Properties predicted by machine learning (not first-principles results)

formula & symmetry & functional & highest plasma frequency [eV] \\
\hline
La$_{12}$TiNbIn$_{2}$Sb$_{3}$ & P4/mmm & ML-DFT (r2SCAN) & 2.12 \\